Ru (101̄0) (P6₃/mmc) on a SrNbO₃ (010) (Pnma) substrate, fit 2 | ML-r²SCAN+rVV10 | work function of Ru minus that of SrNbO₃ 2.71 eV
GdSb (100) (Fm3̄m) on a Rh (111) (Fm3̄m) substrate | ML-r²SCAN+rVV10 | work function of GdSb minus that of Rh -1.19 eV